According to ML-r²SCAN, Lu3Zn2Sb3O14 (R-3m, rhombohedral) has an estimated band-gap deformation potential dE_g/d ln V of -5.89 eV.